compound	space group	system	theory	remark	result
Cu2CdSnTe2O2	C2	-	ML-HSE	-	predicted E_g 0.3 eV
glassy (Ga2O3)0.351(ZrO2)0.446(ZnO)0.203	-	-	ML-r²SCAN	a learned potential made the glass	static relative permittivity ε_r 16
GaSnTaO6	P6_322	-	ML-HSE	-	predicted E_g 4.3 eV
glassy La0.62Zr0.21Hf0.17O0.776N0.61	-	-	ML-r²SCAN	a learned potential made the glass	static relative permittivity ε_r 27
Ga2AlP3	I-4m2	(118) surface	ML-r²SCAN	-	surface energy γ 1.0 J m⁻²
KMoOBr4	P2_1/c	-	ML-r²SCAN+U+rVV10	-	predicted E_g 1.7 eV
PMnNiSe	Fmmm	-	ML-r²SCAN	-	rigidity modulus 27 GPa
amorphous Fe84La6Ir10	-	-	ML-r²SCAN	a learned potential made the glass; the modulus is about 15% above a fully relaxed glass's	modulus of elasticity in tension 119 GPa
Sr10Al15In13Sn2	P-4m2	-	ML-r²SCAN	-	predicted E_g 0.0 eV
CuPd(110)/Sc2Si2O7(110) interface	-	-	ML-r²SCAN+rVV10 with HSE06 band edges	-	Schottky barrier to the conduction band 2.3 eV
C14H14Br12O6Sr	P-1	-	ML-HSE	-	predicted E_g 4.2 eV
glassy Si0.65Al0.35O0.99N0.557	-	-	ML-r²SCAN+rVV10	a learned potential made the glass	dens. 2.8 g/cm³
(01-12) GaCrF6 surface	R-3	-	ML-r²SCAN	-	ionization energy 8.4 eV
Li3Al2In2GaAs6	R3m	In-on-Al antisite defect (In_Al)	ML-DD-RSH-CAM	further charges may be stable	ε(+/0) − E_v 0.0 eV
LaAlxSc1−xO3 (x = 0.25)/LaxY1−xScO3 (x = 0.5) interface, coherently strained to (001)-oriented Ba0.5Pb0.5SnO3	-	-	an ML model of a dielectric-dependent hybrid + SOC	this method failed a lab check	VBM of LaAl0.25Sc0.75O3 relative to La0.5Y0.5ScO3 0.0 eV
LiSr3SbO6	R-3c	-	ML-r²SCAN	-	predicted E_g 4.1 eV
MnCo2B	Immm	boron–manganese anti-site defect pair, charge: 0	ML-r²SCAN	-	total energy change on exchanging the positions of two nearby atoms 2.8 eV
(1 1 0) Ru2NbIn surface	Fm-3m	-	ML-LDA	-	vacuum work function 4.7 eV
chalcopyrite MgGeAs2	-	S substituting for Ge (S_Ge), in the growth environment that most promotes this defect	ML-r²SCAN with HSE06 band edges	further charges may be stable	formation energy ΔE_f with the Fermi level at the center of the bandgap 2.9 eV
Sc3MnCo2	P4/mmm	-	ML-r²SCAN	-	predicted E_g 0.0 eV
AgAlS2	I-42d	silver–aluminum anti-site defect pair, charge: 0	ML-r²SCAN	-	total energy change on exchanging the positions of two nearby atoms 2.1 eV
InxGa1−xAs (x = 0.9375)/HgxMg1−xS (x = 0.375) interface, coherently strained to (110)-oriented InP	-	-	ML-HSE06 + SOC	this method failed a lab check	CBM of Hg0.375Mg0.625S relative to In0.9375Ga0.0625As 0.3 eV
amorphous As18Ge21S42Se19	-	-	ML-r²SCAN+rVV10	a learned potential made the glass	energy of formation ΔE_f -0.2 eV atom⁻¹
SiO2	P3_221	Al substituting for Si (Al_Si)	an ML model of the study of a defect (r²SCAN, against HSE06's band edges)	further charges may be stable	E_form (mid-gap Fermi level, growth conditions favoring the defect) 0.4 eV
Y12ZnB4Ru5Rh10	R-3	-	ML-r²SCAN	-	intraband plasma frequency 2.2 eV
LaY3Fe8Co8	Fmmm	-	ML-r²SCAN	-	bulk modulus B_0 119 GPa
Hf4CGe3	Cmmm	-	ML-r²SCAN	-	rigidity modulus 81 GPa
RaMo(PO4)2	P-1	-	ML-HSE	-	optical permittivity ε_opt 3.1
Er2Mg2GeO7	P-42_1m	-	ML-r²SCAN	-	r2SCAN-BTE orientationally averaged lattice thermal conductivity at room temperature in the isotopically pure limit 2.3 W/mK
1L PtSe2 contacted by PdTe2	-	-	ML-r²SCAN+rVV10 with HSE06 band edges	this method failed a lab check	Schottky barrier to the conduction band 0.7 eV
Zn(SH)2·H2S	P31c	-	ML-r²SCAN	-	static dielectric constant κ 5.0
glassy Ge24Si11Te54S11	-	-	ML-r²SCAN+D3	a learned potential made the glass	per-atom formation energy 0.0 eV atom⁻¹